Within ML-r2SCAN meta-GGA, Ca3In2GePt [C2/m] is found to have an ε″(633 nm) of 18.6.

Within ML-r2SCAN meta-GGA, Ta3Ti4V22Zn2W9 [P4/mmm, tetragonal] is found to have an ε″(633 nm) of 24.0.

Within ML-r2SCAN meta-GGA, Mg4NbRh5 [P4/mmm, tetragonal] is found to have an ε″(633 nm) of 17.1.

ordered Y2In3.6Ga5.4Cu [R3m, rhombohedral] was studied in ML-r2SCAN meta-GGA, where its ε″(633 nm) equals 32.0.

Within ML-r2SCAN meta-GGA, CaMnRuSi2 [F-43m] is found to have an ε″(633 nm) of 18.9.

Within ML-r2SCAN meta-GGA, MnCoAl12 [Amm2, orthorhombic] is found to have an ε″(633 nm) of 40.7.

Within ML-r2SCAN meta-GGA, TiIrPdIn [F-43m, cubic] is found to have an ε″(633 nm) of 16.5.

Within ML-r2SCAN meta-GGA, PdHf5Sc6 [Immm, orthorhombic] is found to have an ε″(633 nm) of 17.2.

Y6Mg6GaPd27 [P-1, triclinic] was studied in ML-r2SCAN meta-GGA, where its ε″(633 nm) equals 19.4.

CaGa3AgPd14Au10 [P4/mmm, tetragonal] was studied in ML-r2SCAN meta-GGA, where its ε″(633 nm) equals 17.7.

Sc2CdLaN [P4/mmm, tetragonal] was studied in ML-r2SCAN meta-GGA, where its ε″(633 nm) equals 17.2.

ZrCo6Al5 [Cmcm, orthorhombic] was studied in ML-r2SCAN meta-GGA, where its ε″(633 nm) equals 18.9.